ML-r2SCAN meta-GGA gives a single Ga ↔ Te site swap in Ga2TeO4F2 in No. 62 (charge: 0) an energy to exchange two nearby atoms of 2.76 eV.
ML-r2SCAN meta-GGA gives As and Mo on each other's sites in Ba2Mo3As3 in P-6m2 (charge: 0) an energy to exchange two nearby atoms of 5.99 eV.